{"formula": "amorphous Si33.5B5.9O29.7N30.9", "xc": "ML-r²SCAN", "remark": "a learned potential made the glass", "zero-frequency dielectric constant": 5.8}
{"formula": "amorphous Zr75Ti19W6 oxide", "xc": "ML-r²SCAN", "remark": "a learned potential made the glass", "zero-frequency dielectric constant": 24}
{"formula": "amorphous In16.9Ga11.7Zn6.4Sn5.2O59.8", "xc": "ML-r²SCAN", "remark": "a learned potential made the glass", "zero-frequency dielectric constant": 14}
{"formula": "amorphous Ta61Nb25B14 oxide", "xc": "ML-r²SCAN", "remark": "a learned potential made the glass", "zero-frequency dielectric constant": 18}